TiB (001) [Pnma] on a BaTiO3 (100) [Amm2] substrate was studied in ML-r2SCAN+rVV10 (remark: this method failed a lab check), where its work of separation per unit area equals 3.06 J m⁻².

Sr3As4 (110) [Fdd2] on a Rb2Se (110) [Fm-3m] substrate, lattice match 3 was studied in ML-r2SCAN+rVV10 (remark: this method failed a lab check), where its work of separation per unit area equals 0.57 J m⁻².

RbHgF3 (110) [Pm-3m] on a La2Pd2O5 (100) [P42/m] substrate was studied in ML-r2SCAN+rVV10 (remark: this method failed a lab check), where its work of separation per unit area equals 1.50 J m⁻².

Within ML-r2SCAN+rVV10, TiO2 (110) [P42/mnm] on a PbSe (100) [Fm-3m] substrate (remark: this method failed a lab check) is found to have a work of separation per unit area of 0.39 J m⁻².

Within ML-r2SCAN+rVV10, AlN (10-10) [P63mc] on a GaSe (0001) [P-6m2] substrate (remark: this method failed a lab check) is found to have a work of separation per unit area of 0.40 J m⁻².

CdSnP2 (101) [I-42d] on a Ru (10-10) [P63/mmc] substrate was studied in ML-r2SCAN+rVV10 (remark: this method failed a lab check), where its work of separation per unit area equals 3.24 J m⁻².

K2MgH4 (001) [I4/mmm] on an As2Se3 (010) [P21/c] substrate was studied in ML-r2SCAN+rVV10 (remark: this method failed a lab check), where its work of separation per unit area equals 0.24 J m⁻².

Within ML-r2SCAN+rVV10, F-43m NbFeSb(110) on Fd-3m Si(111), fit 3 (remark: this method failed a lab check) is found to have a work of separation per unit area of 2.85 J m⁻².

Within ML-r2SCAN+rVV10, TaO2 (100) [P42/mnm] on an InP (111)B [F-43m] substrate (remark: this method failed a lab check) is found to have a work of separation per unit area of 0.84 J m⁻².

Within ML-r2SCAN+rVV10, Pmn21 Cu2MgSiSe4(010) on P-3m1 BaMg2As2(0001) (remark: this method failed a lab check) is found to have a work of separation per unit area of 0.66 J m⁻².

Within ML-r2SCAN+rVV10, SrBi2Ta2O9 (110) [Cmc21] on a BN (0001) [P63/mmc] substrate (remark: this method failed a lab check) is found to have a work of separation per unit area of 0.30 J m⁻².

Fm-3m CoSi2(110) on F-43m AlSb(110), fit 2 was studied in ML-r2SCAN+rVV10 (remark: this method failed a lab check), where its work of separation per unit area equals 1.64 J m⁻².

Within ML-r2SCAN+rVV10, SrH2 (001) [Pnma] on a NaErS2 (10-14) [R-3m] substrate (remark: this method failed a lab check) is found to have a work of separation per unit area of 0.86 J m⁻².

BaTe (100) [Fm-3m] on a CsS (101) [Immm] substrate was studied in ML-r2SCAN+rVV10 (remark: this method failed a lab check), where its work of separation per unit area equals 0.29 J m⁻².

Pd2Si (0001) [P-62m] on a HfGeO4 (112) [I41/a] substrate was studied in ML-r2SCAN+rVV10 (remark: this method failed a lab check), where its work of separation per unit area equals 1.96 J m⁻².

P63/mmc Pt2Si3(0001) on F-43m CdTe(110) was studied in ML-r2SCAN+rVV10 (remark: this method failed a lab check), where its work of separation per unit area equals 0.99 J m⁻².

NbPd3 (001) [I4/mmm] on a SrGeO3 (10-1) [C2/c] substrate was studied in ML-r2SCAN+rVV10 (remark: this method failed a lab check), where its work of separation per unit area equals 1.72 J m⁻².

Within ML-r2SCAN+rVV10, CdZnTe2 (100) [P-4m2] [zincblende (110)] on a PbTiO3 (100) [P4mm] substrate (remark: this method failed a lab check) is found to have a work of separation per unit area of 0.41 J m⁻².

Within ML-r2SCAN+rVV10, P-6m2 WN(10-10) on Cmcm La3TaO7(001) (remark: this method failed a lab check) is found to have a work of separation per unit area of 1.44 J m⁻².

Within ML-r2SCAN+rVV10, AlAs (110) [F-43m] on an AuSn (10-11) [P63/mmc] substrate, lattice match 2 (remark: this method failed a lab check) is found to have a work of separation per unit area of 1.19 J m⁻².

Within ML-r2SCAN+rVV10, Ga2O3 (01-12) [R-3c] on a CaPdF6 (01-12) [R-3] substrate (remark: this method failed a lab check) is found to have a work of separation per unit area of 1.00 J m⁻².

MgAg (100) [Pm-3m] on an InGaO3 (10-12) [P63/mmc] substrate was studied in ML-r2SCAN+rVV10 (remark: this method failed a lab check), where its work of separation per unit area equals 2.37 J m⁻².

Within ML-r2SCAN+rVV10, Pbcn Mo2C(010) on R3c BiFeO3(11-20) (remark: this method failed a lab check) is found to have a work of separation per unit area of 3.29 J m⁻².

Within ML-r2SCAN+rVV10, Nb2AlC (0001) [P63/mmc] on a V2B3 (111) [Cmcm] substrate (remark: this method failed a lab check) is found to have a work of separation per unit area of 5.19 J m⁻².

Within ML-r2SCAN+rVV10, Imm2 Cu2GeTe3(121) on Fm-3m CdF2(111) (remark: this method failed a lab check) is found to have a work of separation per unit area of 0.44 J m⁻².

P6/mmm ThNi2(10-10) on Pnma NiGe(001) was studied in ML-r2SCAN+rVV10 (remark: this method failed a lab check), where its work of separation per unit area equals 3.84 J m⁻².

Li2Se (110) [Fm-3m] on an AlAs (110) [F-43m] substrate was studied in ML-r2SCAN+rVV10 (remark: this method failed a lab check), where its work of separation per unit area equals 1.30 J m⁻².

Within ML-r2SCAN+rVV10, TlI (001) [Cmcm] on a MoO2 (001) [P42/mnm] substrate (remark: this method failed a lab check) is found to have a work of separation per unit area of 0.68 J m⁻².

YSi2 (10-11) [P6/mmm] on a Cu2ZnSiS4 (010) [Pmn21] substrate was studied in ML-r2SCAN+rVV10 (remark: this method failed a lab check), where its work of separation per unit area equals 0.66 J m⁻².

Within ML-r2SCAN+rVV10, K2Se (110) [Fm-3m] on a NiSi3P4 (102) [I-42m] substrate (remark: this method failed a lab check) is found to have a work of separation per unit area of 0.77 J m⁻².

Cmcm ZrSi2(010) on I-42d CuInS2(101) was studied in ML-r2SCAN+rVV10 (remark: this method failed a lab check), where its work of separation per unit area equals 1.94 J m⁻².

Bi4Te3 (10-14) [R-3m] on a CaF2 (111) [Fm-3m] substrate was studied in ML-r2SCAN+rVV10 (remark: this method failed a lab check), where its work of separation per unit area equals 0.24 J m⁻².